Machine-learning estimates, not calculations

Q: What does ML-predicted r2SCAN+rVV10 give for hexagonal NbN (10-10) on WO3 (001) (remark: this method failed a lab check: work of separation)?
A: The work of separation is 0.8 J/m².

Task: estimate the ML-predicted r2SCAN+rVV10 result for Pm-3n Nb3Ge(110) on Pm-3m VTc(110).
Answer: work of separation 4.95 J/m²

Task: estimate the ML-predicted r2SCAN+rVV10 result for Fm-3m Ag(111) on Pna21 CdP2(010) (remark: this method failed a lab check: work of separation).
Answer: work of separation 1.03 J/m²

Q: What does ML-predicted r2SCAN+rVV10 give for MgH2 (100) on RbLaS2 (10-14)?
A: The work of separation is 0.59 J/m².

Q: What does ML-predicted r2SCAN+rVV10 give for a Zn (0001) coating on YTaO4 (−111) (remark: this method failed a lab check: a work of adhesion's change between two substrates)?
A: The work of separation is 0.47 J/m².

Task: estimate the ML-predicted r2SCAN+rVV10 result for TbAs (100) on Co2MnSi (111).
Answer: work of separation 2.7 J/m²

Task: estimate the ML-predicted r2SCAN+rVV10 result for R-3 ZnPdF6(01-12) on Fm-3m K2SiF6(111).
Answer: work of separation 0.21 J/m²

Q: What does ML-predicted r2SCAN+rVV10 give for Ce(001) on Ga2O3(0001) (corundum structure) (remark: this method failed a lab check: a work of adhesion's change between two substrates)?
A: The work of separation is 2.61 J/m².

Q: What does ML-predicted r2SCAN+rVV10 give for TbAs (100) on ZrSi (010)?
A: The work of separation is 1.33 J/m².

Task: estimate the ML-predicted r2SCAN+rVV10 result for Sr3SnO (100) on HfGe2 (010).
Answer: work of separation 1.95 J/m²

Q: What does ML-predicted r2SCAN+rVV10 give for I-43m Pd16S7(110) on Pmmn Ag3Sn(001)?
A: The work of separation is 2.27 J/m².

Task: estimate the ML-predicted r2SCAN+rVV10 result for Im-3m K(100) on R-3c LaCuO3(11-20).
Answer: work of separation 1.82 J/m²